# ML estimates for real and hypothetical materials

Within ML-r2SCAN, a-SiO2-Sc2O3-MgO (22.2 mol% MgO and 11.1 mol% Sc2O3, balance SiO2) (remark: a learned potential made the glass) is found to have a formation energy of -3.06 eV/atom. Within ML-r2SCAN+rVV10, KBi5S8 (space group Cm) is found to have a mean electron mass of 0.38 m_e. the (103) Ag5BiF8 surface (space group I-4) was studied in ML-r2SCAN+rVV10, where its ionization energy equals 6.07 eV. Within ML-r2SCAN+rVV10, SnAs4Te7 (space group Amm2) is found to have a hole mass of 0.223 m_e. Within ML-r2SCAN+rVV10, YInS3 (space group P21/m) (at 300 K) is found to have an isotopically pure lattice thermal conductivity of 1.98 W/(m K). the (112) Zr4AlGe surface (space group I422) was studied in ML-r2SCAN, where its surface energy equals 1.93 J/m2. A Sn-site vacancy (VSn) in Cu4SnP10 (space group R3m) was studied in ML-r2SCAN with HSE06 band edges (remark: further charges may be stable), where its transition level above valence band (+1/0) equals 0.06 eV. Within ML-r2SCAN+rVV10, MgGa2SiAs4 (space group Pc) is found to have a mean electron mass of 0.194 m_e. Within ML-HSE06 + SOC, the Al0.75Ga0.25As0.1875Sb0.8125–GaAs1−xSbx (x = 0.875) heterointerface, strained to GaSb (110) (remark: this method failed a lab check) is found to have an electron barrier from the first layer into the second of -0.63 eV. Pbcn W2C(010) on Pnma LaLuO3(111) was studied in ML-r2SCAN+rVV10 with HSE06 band edges (remark: this method failed a lab check), where its electron barrier equals 2.77 eV. CsRbZn8Sb2Te6O32 (space group P-1) was studied in ML-r2SCAN, where its shear modulus equals 42.5 GPa. a-SiO2-BaO-TiO2 (36 mol% BaO and 9 mol% TiO2, balance SiO2) was studied in ML-r2SCAN+rVV10 (remark: a learned potential made the glass), where its formation energy equals -3.17 eV/atom. Zr4IrSi4 (space group C2/m) was studied in ML-r2SCAN, where its shear modulus equals 103 GPa. AlTe (space group Pa-3) was studied in ML-vdW-DF-cx, where its energy of formation equals -0.21 eV/atom. the (001) BiAgHg2CdTe4 surface (space group P-42m) was studied in ML-r2SCAN+rVV10, where its surface energy equals 0.25 J/m2. Within ML-r2SCAN, Hf15MoO32 (space group P63/m) is found to have a static permittivity of 22.0.